Machine-learning estimates, not calculations

Within estimated HSE06, Ba on Hf's site next to La on Hf's site in monoclinic HfO2 in P21/c (remark: shallow levels aren't counted) is found to have a trap level E_t − E_v (+/0) of 0.48 eV.